Estimated by a model fitted to DFT

Bi₂O₂Se(112) grown on AlInN₂(010) [wurtzite (10-10)] by estimated r2SCAN+rVV10 -> work of separation 1.8 J/m^2
BaMoO₃(100) grown on NiO(100) by estimated r2SCAN+rVV10 (remark: this method failed a lab check: work of separation) -> work of separation 2.66 J/m^2
Nb₄AlC₃(0001) grown on ScPt₃(110) by estimated r2SCAN+rVV10 -> work of separation 5.33 J/m^2
Pm-3n V3Si(111) on Fm-3m CaF2(111) by estimated r2SCAN+rVV10 (remark: this method failed a lab check: work of separation) -> work of separation 1.48 J/m^2
InGaO₃(0001) grown on Ca₄Bi₂O(001) by estimated r2SCAN+rVV10 -> work of separation 0.97 J/m^2
ScAlN₂(010) [wurtzite (10-10)] grown on BaZrO₃(110) by estimated r2SCAN+rVV10 -> work of separation 1.57 J/m^2
β-Co(111) grown on Co₂B(211) by estimated r2SCAN+rVV10 -> work of separation 4.66 J/m^2
Tl(0001) grown on Co₂Si(100) by estimated r2SCAN+rVV10 -> work of separation 2.22 J/m^2